According to ML-DFT-r2SCAN, crystalline NiW deposited on a-Al<sub>2</sub>O<sub>3</sub>, with 2 interfacial O atoms per nm² (remark: a learned potential made the glass; this method failed a lab check) has an effective work function (EWF) of 4.48 eV. According to an ML model of the study of a defect (r²SCAN+rVV10, against HSE06's band edges), interstitial H in WSe2 (space group P63/mmc) (remark: further charges may be stable) has a mid-gap defect formation energy in the most favourable chemical-potential limit of 1.71 eV. At the ML-r²SCAN+rVV10 with HSE06 band edges level, WC(10-10) on an Y<sub>2</sub>Ti<sub>2</sub>O<sub>7</sub>(110) substrate (remark: this method failed a lab check) shows an electron Schottky barrier of 1.16 eV. According to ML-DFT-r2SCAN, tetragonal Ca<sub>2</sub>Bi<sub>2</sub>O<sub>5</sub> (space group I-4, no. 82) has a conduction-band effective mass of 1.18 m0. At the ML-DFT-HSE06 level, orthorhombic Li<sub>2</sub>MnGeSe<sub>4</sub> (space group Pmn2<sub>1</sub>, no. 31) shows an estimated energy gap of 2.63 eV. According to ML-DFT-r2SCAN, orthorhombic Ti<sub>3</sub>ZnN(011) (space group Cmcm, no. 63) has a surface formation energy of 2.12 J/m². At the ML-r²SCAN+rVV10 level, NiAl(110) on ZrSiO4(101) (zircon structure) (remark: this method failed a lab check) shows a separation work of 1.28 J/m². According to an ML model of a learned potential, 75PbO·18.8Ta<sub>2</sub>O<sub>5</sub>·6.3Y<sub>2</sub>O<sub>3</sub> glass has a mass per unit volume of 5.78 g/cm³. At the ML-r²SCAN+rVV10 level, 1L SnO supported on RuAl(110) shows an unrelaxed W<sub>sep</sub> of 2.01 J/m². At the ML-r²SCAN+rVV10 level, (SnO<sub>2</sub>)<sub>0.847</sub>(ZnO)<sub>0.133</sub>(In<sub>2</sub>O<sub>3</sub>)<sub>0.02</sub> glass (remark: a learned potential made the glass) shows an E<sub>form</sub> of -1.72 eV atom⁻¹. At the ML-r²SCAN+rVV10 on a learned potential's paths level, Va<sub>Te</sub> migration in triclinic Ti<sub>2</sub>VTe<sub>6</sub> (space group P-1, no. 2) (path: the easiest) shows a migration energy of 0.82 eV. At the ML-r²SCAN+rVV10 with HSE06 band edges level, the 4H SiC(10-10)/AlN(10-10) heterojunction shows a valence band step from AlN to SiC of 1.51 eV. At the ML-DFT-r2SCAN level, trigonal Y<sub>6</sub>ZnGe<sub>2</sub>S<sub>14</sub> (space group P3, no. 143) shows an estimated energy gap of 2.43 eV. According to ML-DFT-r2SCAN, tetragonal LaNb<sub>2</sub>Ge<sub>2</sub>(103) (space group I4/mmm, no. 139) has an E<sub>vac</sub> − E<sub>F</sub> of 3.67 eV. According to ML-r²SCAN with HSE06's shift, amorphous H40Si32Al28 oxynitride with 9% N (remark: a learned potential made the glass; this method failed a lab check) has an estimated band gap energy by the Tauc method of 6.15 eV. According to ML-DFT-r2SCAN, orthorhombic LaCo<sub>4</sub>Ga (space group Cmmm, no. 65) has a shear modulus of elasticity of 48.0 GPa. According to ML-r²SCAN+U and HSE06, triclinic SrMgCr(AsO<sub>4</sub>)<sub>2</sub> (space group P-1, no. 2) has an optical permittivity ε<sub>opt</sub> of 3.07. According to ML-DFT-r2SCAN, orthorhombic YIn (space group Pnma, no. 62) has a resistivity ρ at 300 K of 44.9 micro-ohm cm. According to ML-DFT-HSE06, triclinic SnV<sub>3</sub>O<sub>8</sub> (space group P1, no. 1) has an optical permittivity ε<sub>opt</sub> of 5.83. According to ML-r²SCAN+rVV10, triclinic Cd<sub>4</sub>BeTe<sub>5</sub>(001) (space group P1, no. 1) (from the bulk band edges) has a VBM depth below vacuum of 5.35 eV. According to an ML model of a dielectric-dependent hybrid + SOC, K0.5Na0.5NbO3/K0.5Na0.5TaO3 on NaSbO3(001) (remark: this method failed a lab check) has a valence band step from K<sub>0.5</sub>Na<sub>0.5</sub>TaO<sub>3</sub> to K<sub>0.5</sub>Na<sub>0.5</sub>NbO<sub>3</sub> of 0.23 eV. At the ML-r²SCAN+rVV10 level, 1L ZrSe<sub>3</sub> supported on Zn(0001) shows an unrelaxed W<sub>sep</sub> of 0.73 J/m². According to ML-DFT-r2SCAN, Mn3Cu2Au (space group P4/mmm) has a ΔH<sub>f</sub> of -0.15 eV atom⁻¹. At the ML-DFT-r2SCAN level, Os in the Mo matrix (T = 600 K) shows a Gibbs energy of GB segregation of -0.90 eV.